Learned estimates of DFT results for possibly hypothetical materials (not simulated directly)

We ran ML-HSE06+SOC on the interface of InGaAs (In fraction 0.6875) with In$_{0.6875}$Al$_{0.3125}$As$_{0.125}$P$_{0.875}$ (substrate: ZnSe$_{0.375}$Te$_{0.625}$(110)) (remark: this method failed a lab check) and found that its barrier height for holes going from In$_{0.6875}$Ga$_{0.3125}$As to In$_{0.6875}$Al$_{0.3125}$As$_{0.125}$P$_{0.875}$ is 0.48 eV. We ran ML-HSE06+SOC on GaAs0.875P0.125/ZnSe on GaAs(001) (remark: this method failed a lab check) and found that its barrier height for holes going from GaAs$_{0.875}$P$_{0.125}$ to ZnSe is 0.86 eV. When Cd0.0625Mg0.9375S/GaAs0.375P0.5625Sb0.0625 on GaAs(001) is calculated with ML-HSE06+SOC (remark: this method failed a lab check), the barrier height for holes going from Cd$_{0.0625}$Mg$_{0.9375}$S to GaAs$_{0.375}$P$_{0.5625}$Sb$_{0.0625}$ is -2.26 eV. We ran ML-HSE06+SOC on the interface of InGaN (In fraction 0.25) with In$_{0.25}$Al$_{0.125}$Ga$_{0.625}$N (substrate: GaN(0001)) (remark: this method failed a lab check) and found that its barrier height for holes going from In$_{0.25}$Ga$_{0.75}$N to In$_{0.25}$Al$_{0.125}$Ga$_{0.625}$N is 0.10 eV. When the interface of AlGaAs (Al fraction 0.25) with In$_{0.1875}$Al$_{0.8125}$As$_{0.4375}$P$_{0.5625}$ (substrate: In$_{0.125}$Al$_{0.875}$As(001)) is calculated with ML-HSE06+SOC (remark: this method failed a lab check), the barrier height for holes going from Al$_{0.25}$Ga$_{0.75}$As to In$_{0.1875}$Al$_{0.8125}$As$_{0.4375}$P$_{0.5625}$ is 0.52 eV. We ran ML-HSE06+SOC on Hg0.6875Zn0.3125Se/In0.5625Al0.25Ga0.1875As on InP(001) (remark: this method failed a lab check) and found that its barrier height for holes going from Hg$_{0.6875}$Zn$_{0.3125}$Se to In$_{0.5625}$Al$_{0.25}$Ga$_{0.1875}$As is -0.13 eV. When the interface of In$_{0.1875}$Al$_{0.75}$Ga$_{0.0625}$N with AlGaN (Al fraction 0.6875) (substrate: GaN(10$\bar{1}$0)) is calculated with ML-HSE06+SOC (remark: this method failed a lab check), the barrier height for holes going from In$_{0.1875}$Al$_{0.75}$Ga$_{0.0625}$N to Al$_{0.6875}$Ga$_{0.3125}$N is 0.05 eV. When the interface of ZnCdSe (Zn fraction 0.5625) with InAlAs (In fraction 0.0625) (substrate: InP(001)) is calculated with ML-HSE06+SOC (remark: this method failed a lab check), the barrier height for holes going from Zn$_{0.5625}$Cd$_{0.4375}$Se to In$_{0.0625}$Al$_{0.9375}$As is -0.55 eV. We ran ML-HSE06+SOC on the interface of In$_{0.9375}$Ga$_{0.0625}$As$_{0.75}$P$_{0.25}$ with GaSb (substrate: GaSb(001)) (remark: this method failed a lab check) and found that its barrier height for holes going from In$_{0.9375}$Ga$_{0.0625}$As$_{0.75}$P$_{0.25}$ to GaSb is -0.59 eV. We ran ML-HSE06+SOC on the interface of In$_{0.8125}$Ga$_{0.1875}$As$_{0.3125}$P$_{0.6875}$ with InAlAs (In fraction 0.5) (substrate: InAs$_{0.375}$P$_{0.625}$(001)) (remark: this method failed a lab check) and found that its barrier height for holes going from In$_{0.8125}$Ga$_{0.1875}$As$_{0.3125}$P$_{0.6875}$ to In$_{0.5}$Al$_{0.5}$As is 0.02 eV. We ran ML-HSE06+SOC on the interface of InGaAs (In fraction 0.0625) with Al$_{0.3125}$Ga$_{0.6875}$As$_{0.6875}$P$_{0.3125}$ (substrate: GaAs(001)) (remark: this method failed a lab check) and found that its barrier height for holes going from In$_{0.0625}$Ga$_{0.9375}$As to Al$_{0.3125}$Ga$_{0.6875}$As$_{0.6875}$P$_{0.3125}$ is 0.30 eV. We ran ML-HSE06+SOC on the interface of GaP with Al$_{0.375}$Ga$_{0.625}$As$_{0.875}$Sb$_{0.125}$ (substrate: GaAs(001)) (remark: this method failed a lab check) and found that its barrier height for holes going from GaP to Al$_{0.375}$Ga$_{0.625}$As$_{0.875}$Sb$_{0.125}$ is -0.32 eV.